compound  space group  system  theory  formation enthalpy [eV]
tetragonal Y5NiAu4  #129  neutral Ni vacancy (V(Ni)), Ni-rich regime  ML-DFT (r2SCAN)  0.82
monoclinic Tb6CdS4  #12  neutral S vacancy (V(S)), S-rich regime  ML-r2SCAN+rVV10  5.03
cubic BSb  -  neutral B vacancy (V(B)), B-rich regime  ML-r2SCAN+rVV10  1.74
orthorhombic Sc2Se3  #70  neutral Sc vacancy (V(Sc)), Sc-rich regime  ML-DFT (r2SCAN)  7.27
hexagonal BeGeO3  #185  neutral O vacancy (V(O)), O-rich regime  ML-DFT (r2SCAN)  4.70
rhombohedral IrV(BO3)2  #148  neutral O vacancy (Vac(O)), O-rich regime  ML-DFT (r2SCAN)  5.39
Mn2PdAu3  Cmmm  neutral Mn vacancy, Mn-rich  ML-DFT (r2SCAN)  1.44
monoclinic Sr5MnO6  #12  neutral O vacancy (V(O)), O-rich regime  ML-r2SCAN+U  6.52
orthorhombic Li2HfSe2S  #71  neutral Se vacancy (V(Se)), Se-rich regime  ML-r2SCAN+rVV10  3.75
CaAg2WS4  P-1  neutral S vacancy, S-rich  ML-DFT (r2SCAN)  2.49
Zn4Si6Pd16W3  Cm  neutral Zn vacancy, Zn-rich  ML-DFT (r2SCAN)  1.27
cubic Pr2Pt2S7  #227  neutral S vacancy (V(S)), S-rich regime  ML-DFT (r2SCAN)  1.76
rhombohedral Ca2Au6Ga3  #167  neutral Ga vacancy (V(Ga)), Ga-rich regime  ML-DFT (r2SCAN)  1.11
trigonal Sc2Al2Ge6H3Rh  #156  neutral Ge vacancy (V(Ge)), Ge-rich regime  ML-DFT (r2SCAN)  0.69
monoclinic MgBaF6·4H2O  #14  neutral O vacancy (V(O)), O-rich regime  ML-r2SCAN+rVV10  3.55
rhombohedral Sr2La2SiS2Se  #166  neutral Se vacancy (V(Se)), Se-rich regime  ML-r2SCAN+rVV10  5.04
monoclinic NAs2  #12  neutral As vacancy (V(As)), As-rich regime  ML-DFT (r2SCAN)  0.88
trigonal Mg2Mn2Ni3Pt3S12  #156  neutral S vacancy (V(S)), S-rich regime  ML-DFT (r2SCAN)  1.66
monoclinic AuGaZrO4  #15  neutral O vacancy (V(O)), O-rich regime  ML-hybrid DFT (HSE06)  3.79
cubic Na3B7O12  #219  neutral Na vacancy (V(Na)), Na-rich regime  ML-DFT (r2SCAN)  5.04
trigonal Cu2BiTe4Pd2Rh  #164  neutral Pd vacancy (V(Pd)), Pd-rich regime  ML-DFT (r2SCAN)  0.91
Ba2CaWO6  P21/c  neutral W vacancy, W-rich  ML-DFT (r2SCAN)  15.76
Y3Au2Al7  R-3m  neutral Y vacancy, Y-rich  ML-DFT (r2SCAN)  3.11
cubic Os3Mg3O11  #201  neutral O vacancy (V(O)), O-rich regime  ML-DFT (r2SCAN)  3.31